Estimates, from a fitted model

ML-estimated E_g [electron-volts]:
Sc4Mn2Ni2WO15 1.86
Rb₀.₆Cs₀.₄Ag₅P₂S₈ 2.58
Rb₃Mo₅Fe₂O₁₆ 1.39
Al2GePbSe6 2.03
Li2Ga2SiS6 4.07
As0.3Sb1.7Te3 0.34
K0.1Cs1.9CBr6 3.56
BaLaAgS₃ 2.67
Sr₂SiS₄ 3.87
ZnW₀.₄₉Mo₀.₅₁O₄ 3.45
LiCu₃Ge₂O₆ 2.52
YC₀.₈O₀.₂Br 1.51
Ge₀.₉₇Sn₀.₀₃Se 1.13
Sr₃AuS₃.₉₉O₀.₀₁Cl 2.09
Pb₀.₉₈SeSn₀.₀₂ 0.18
Na₄AlSbS₆ 2.69
BaSrCuSO₆ 2.76
Cs₁.₅K₀.₅In₆Ge₃Te₁₄ 1.23
InP0.29As0.71 0.62
Ga₂Sb₈Se 0.63
GaSi2S6 3.43
LaNaSO 4.03
Sr₂CdWS₆ (space group P2₁/c) 1.81
Ba₃Dy₂P₄S₁₄.₄Se₁.₆ 2.99
Ba₃BrO₄Tl 2.68
In₂FeS₃.₇₃Se₀.₂₇ (space group Fd3̄m) 1.40
TbFe₀.₀₄Mn₀.₉₆SbO 0.63
LuBr3 5.25
SrNi(CO)₄ 3.02
Nd₀.₄Ho₀.₆CuMo₂O₈ 1.96
K₂Fe₂RuCl₁₂ 1.76
P₂Pb₃O₆ 3.69